1. crystalline Ag₃NbN₄/a-Al₂O₃ gate stack: ML-r2SCAN meta-GGA (remark: a learned potential made the glass) unrelaxed work of adhesion 1.33 J m⁻²
2. Re₃Tl/a-HfO₂ gate stack: ML-r2SCAN meta-GGA (remark: a learned potential made the glass) unrelaxed work of adhesion 0.47 J m⁻²
3. BiNb on amorphous SiO2: ML-r2SCAN meta-GGA (remark: a learned potential made the glass) unrelaxed work of adhesion 0.04 J m⁻²
4. crystalline W₃Lu/a-HfSiO₄ gate stack, interfacial oxygen 7 nm⁻²: ML-r2SCAN meta-GGA (remark: a learned potential made the glass) unrelaxed work of adhesion 2.27 J m⁻²
5. crystalline V₃ZrN₄/a-ZrO₂ gate stack, interfacial oxygen 7 nm⁻²: ML-r2SCAN meta-GGA (remark: a learned potential made the glass) unrelaxed work of adhesion 4.02 J m⁻²
6. Lu₃Pt/a-SiO₂ gate stack: ML-r2SCAN meta-GGA (remark: a learned potential made the glass) unrelaxed work of adhesion 2.98 J m⁻²
7. Re₃Be/a-HfO₂ gate stack, interfacial oxygen 2 nm⁻²: ML-r2SCAN meta-GGA (remark: a learned potential made the glass) unrelaxed work of adhesion 2.89 J m⁻²
8. CoTa/a-Al₂O₃ gate stack, interfacial oxygen 2 nm⁻²: ML-r2SCAN meta-GGA (remark: a learned potential made the glass) unrelaxed work of adhesion 2.62 J m⁻²
9. BeCa/a-Al₂O₃ gate stack: ML-r2SCAN meta-GGA (remark: a learned potential made the glass) unrelaxed work of adhesion 2.64 J m⁻²
10. Fe3Al on amorphous Al2O3: ML-r2SCAN meta-GGA (remark: a learned potential made the glass) unrelaxed work of adhesion 1.83 J m⁻²
11. PtRe on amorphous HfO2: ML-r2SCAN meta-GGA (remark: a learned potential made the glass) unrelaxed work of adhesion 1.94 J m⁻²
12. crystalline Ta₃MgN₄/a-HfO₂ gate stack: ML-r2SCAN meta-GGA (remark: a learned potential made the glass) unrelaxed work of adhesion 1.65 J m⁻²
13. IrSr/a-HfO₂ gate stack: ML-r2SCAN meta-GGA (remark: a learned potential made the glass) unrelaxed work of adhesion 2.42 J m⁻²
14. crystalline Zr₃Cd/a-HfO₂ gate stack, interfacial oxygen 4.5 nm⁻²: ML-r2SCAN meta-GGA (remark: a learned potential made the glass) unrelaxed work of adhesion 3.56 J m⁻²
15. TiV/a-HfSiO₄ gate stack, interfacial oxygen 2 nm⁻²: ML-r2SCAN meta-GGA (remark: a learned potential made the glass) unrelaxed work of adhesion 2.66 J m⁻²
16. Re₃Ru/a-HfO₂ gate stack, interfacial oxygen 2 nm⁻²: ML-r2SCAN meta-GGA (remark: a learned potential made the glass) unrelaxed work of adhesion 2.47 J m⁻²
17. PtRe on amorphous SiO2: ML-r2SCAN meta-GGA (remark: a learned potential made the glass) unrelaxed work of adhesion 0.54 J m⁻²
18. Sn₃Tc/a-HfO₂ gate stack, interfacial oxygen 4.5 nm⁻²: ML-r2SCAN meta-GGA (remark: a learned potential made the glass) unrelaxed work of adhesion 1.98 J m⁻²
19. Al₃Ti/a-Al₂O₃ gate stack: ML-r2SCAN meta-GGA (remark: a learned potential made the glass) unrelaxed work of adhesion 1.53 J m⁻²
20. MoRh/a-Al₂O₃ gate stack: ML-r2SCAN meta-GGA (remark: a learned potential made the glass) unrelaxed work of adhesion 1.91 J m⁻²
21. crystalline TiReMg₂/a-ZrO₂ gate stack, interfacial oxygen 7 nm⁻²: ML-r2SCAN meta-GGA (remark: a learned potential made the glass) unrelaxed work of adhesion 3.55 J m⁻²
22. Ni₃Zr/a-Al₂O₃ gate stack, interfacial oxygen 4.5 nm⁻²: ML-r2SCAN meta-GGA (remark: a learned potential made the glass) unrelaxed work of adhesion 2.96 J m⁻²
23. Rh₃Ta/a-ZrO₂ gate stack, interfacial oxygen 4.5 nm⁻²: ML-r2SCAN meta-GGA (remark: a learned potential made the glass) unrelaxed work of adhesion 3.40 J m⁻²
24. CrIr/a-Al₂O₃ gate stack, interfacial oxygen 7 nm⁻²: ML-r2SCAN meta-GGA (remark: a learned potential made the glass) unrelaxed work of adhesion 1.85 J m⁻²